According to ML-r²SCAN, Y<sub>4</sub>RhCu<sub>2</sub>Ge (R-3m) has an ε<sub>2</sub> at 1 eV excluding the intraband (Drude) term of 27.